{"formula": "melt-quenched amorphous 60.3WO₃–33.9SiO₂–5.8B₂O₃ (mol%)", "xc": "ML-r²SCAN+rVV10", "remark": "a learned potential made the glass", "dens. [g cm⁻³]": 4.28}
{"formula": "Mn₃In/a-HfO₂ interface", "xc": "ML-DFT (r2SCAN)", "remark": "a learned potential made the glass; this method failed a lab check", "eWF [eV]": 4.06}
{"formula": "AlVO4", "sg": "P3121", "case": "neutral O vacancy, O-rich", "xc": "ML-DFT (r2SCAN)", "formation energy [eV]": 5.44}
{"formula": "SrS₂O₅", "sg": "Pbcn", "case": "(001)-oriented surface, from the bulk band edges", "xc": "ML-hybrid DFT (HSE06)", "IP [eV]": 7.49}
{"formula": "NaCaI₃", "sg": "P4/ncc", "xc": "ML-DFT (r2SCAN)", "effective hole mass [m_0]": 2.22}
{"formula": "PtTi₂O₆", "sg": "P2/m", "case": "(111)-oriented surface", "xc": "ML-DFT (r2SCAN)", "IP [eV]": 6.82}
{"formula": "Zr₂Rh contact to O-terminated diamond (100)", "xc": "ML-DFT (r2SCAN)", "specific interfacial energy [J/m2]": -5.97}
{"formula": "Dy on 6H-SiC(000-1)", "xc": "ML-r²SCAN with HSE06 band edges", "remark": "this method failed a lab check; 4f levels left out", "n-type barrier height [eV]": 2.00}
{"formula": "Ca₃MnN₃", "sg": "Cmcm", "case": "T = 300 K", "xc": "ML-DFT (r2SCAN)", "lattice contribution to thermal conductivity in the isotopically pure limit [W/(m K)]": 7.6}
{"formula": "Ir(111) on MgTiO3(10−14) (ilmenite structure)", "xc": "ML-r²SCAN+rVV10 with HSE06 band edges", "n-type barrier height [eV]": 1.64}
{"formula": "trigonal Sb₂Te (0001)/monoclinic aluminum niobate (001)", "xc": "ML-r²SCAN+rVV10 with HSE06 band edges", "remark": "this method failed a lab check", "n-type barrier height [eV]": 1.03}
{"formula": "a-Fe₇₉B₁₀Zr₁₁", "xc": "ML-DFT (r2SCAN)", "remark": "a learned potential made the glass", "dens. [g cm⁻³]": 7.37}
{"formula": "melt-quenched amorphous 65.8SiO₂–24.8Ta₂O₅–9.4Y₂O₃ (mol%)", "xc": "an ML model of a learned potential", "dens. [g cm⁻³]": 4.53}
{"formula": "SiSO₄", "sg": "Pnma", "xc": "ML-r²SCAN+rVV10", "shear elastic modulus [GPa]": 23.3}
{"formula": "Ba3(AsO4)2", "sg": "R-3m", "xc": "ML-DFT (r2SCAN)", "ion-clamped dielectric constant": 3.31}
{"formula": "K₂FrTlBr₆", "sg": "P4₂/mbc", "xc": "ML-r²SCAN+rVV10", "effective hole mass [m_0]": 2.49}